ML-DFT (r2SCAN) gives Be2ZnSe3 (33-1) (Cc, no. 9) a surface energy of 0.5 J m⁻². ML-DFT (r2SCAN) predicts that YGa5 (Amm2, no. 38) has a ħω_p of 5.2 eV. ML-HSE06 + SOC gives AlAs0.1875P0.8125/Al0.8125Ga0.1875As on AlAs0.3125P0.6875(001) (remark: this method failed a lab check) a conduction band discontinuity ΔEc (positive if higher in Al0.8125Ga0.1875As) of 0.3 eV. ML-r2SCAN+rVV10 with HSE06 band edges predicts that Tl(0001) on fluorite-structured CaF2(110) has an n-type Schottky barrier of 3.9 eV. ML-r2SCAN+rVV10 predicts that Li2SeO2F4 (C2/m, no. 12) has a CBM effective mass of 1.1 m_0. ML-r2SCAN+rVV10 with HSE06 band edges predicts that Re(0001) on rock salt-structured ScN(001) has an n-type Schottky barrier of -0.2 eV. ML-r2SCAN with hybrid band edges predicts that a-Zr0.6Hf0.4O2/Si (remark: a learned potential made the glass; this method failed a lab check) has an electron injection barrier of 1.2 eV. an ML model of a learned potential gives amorphous SiO2-Al2O3-TiO2-SrO (12.4 mol% Al2O3, 11.2 mol% TiO2 and 4.5 mol% SrO, balance SiO2) a density (d) of 2.4 g/cm^3. an ML model of a dielectric-dependent hybrid + SOC gives a BaxSr1−xTiO3 (x = 0.5)/LaScO3 heterostructure on a (001) La0.5Bi0.5ScO3 substrate (remark: this method failed a lab check) a valence band discontinuity ΔEv (positive if higher in Ba0.5Sr0.5TiO3) of 0.4 eV. ML-DFT (r2SCAN) gives 3C-SiC(110) covered by PtBi a specific interfacial energy of 1.5 J m⁻². ML-DFT (r2SCAN) gives the a-Al2O3/CrCo interface (remark: a learned potential made the glass; this method failed a lab check) a Φm,eff of 4.3 eV. ML-DFT (r2SCAN) predicts that Cr3Al (100) (Pm-3n, no. 223) has a surface energy of 1.9 J m⁻². an ML model of a learned potential predicts that amorphous Si0.74Sr0.15Mg0.11O1.38N0.24 has a density (d) of 2.8 g/cm^3. ML-DFT (r2SCAN) gives IrHSeO3 (P-1, no. 2) a mh* of 1.9 m_0. ML-hybrid DFT (HSE06) gives AgSi2BO6 (111) (C2/c, no. 15) (from the bulk band edges) an ionization energy of 7.5 eV. ML-DFT (r2SCAN) predicts that InP(110) covered by Gd has a specific interfacial energy of -3.7 J m⁻². ML-r2SCAN+rVV10 predicts that single-layer WSi2N4 on a Sn(101) electrode has an energy per unit area to separate the interface into unrelaxed slabs of 0.3 J m⁻². ML-DFT (r2SCAN) gives amorphous W55B23Cu12Hf10 (remark: a learned potential made the glass) a formation energy of 0.1 eV atom⁻¹. ML-DFT (r2SCAN) gives HfSn2TiO8 (211) (P-1, no. 2) an ionization energy of 7.5 eV. ML-r2SCAN+rVV10 gives single-layer HfSe2 on a ZrN(100) electrode an energy per unit area to separate the interface into unrelaxed slabs of 1.5 J m⁻². an ML model of the study of adsorption in HSE06+D4 (starting from r2SCAN's structures) gives the (001) surface of La7In3B6Ir7 (P21) a HSE06-D4 Ead of N of -1.3 eV. ML-DFT (r2SCAN) predicts that Cs2LiMnS4 (Fddd, no. 70) (temperature: 300) has an average LTC at 300 K excluding isotope scattering, from r2SCAN Boltzmann transport calculations of 0.6 W/mK. ML-DFT (r2SCAN) predicts that Zr2Ni2Mo (Immm, no. 71) has an E_f of -0.3 eV atom⁻¹. ML-r2SCAN+D3 predicts that amorphous As51Se39Te10 (remark: a learned potential made the glass) has a formation energy of 0.0 eV atom⁻¹. ML-RPBE gives HfTaIr6B8 (20-21) (P-6, no. 174) a DFT-RPBE adsorption energy E_ads of S of -2.0 eV. ML-r2SCAN with HSE06 band edges predicts that AlGaSb2(110) covered by WIr (remark: this method failed a lab check) has an n-type Schottky barrier of 0.4 eV. ML-r2SCAN+rVV10 predicts that HfSnS3 (111) (P21/c, no. 14) has an ionization energy of 5.6 eV. ML-HSE06 on a learned potential's paths predicts that Mg migration by the vacancy mechanism in Sm2MgPtO6 (P21/c) (charge: 2, path: the easiest) has a migration energy barrier of 2.8 eV. ML-DFT (r2SCAN) predicts that AlZr2S4 (Fd-3m) has a modulus of rigidity (G) of 31 GPa. ML-r2SCAN with HSE06 band edges predicts that a lithium interstitial in Ba10S19 (P42/n, no. 86) (at the chemical potential limit most favorable to the defect) (remark: further charges may be stable) has a midgap formation energy of 0.8 eV. ML-RPBE gives Na2BeGa13Co2Ir2 (105) (P4/mmm, no. 123) a DFT-RPBE adsorption energy E_ads of O of -0.6 eV. ML-DFT (r2SCAN) predicts that TiMn2SiNi5Pt (P42/mmc, no. 131) has an E_f of -0.5 eV atom⁻¹.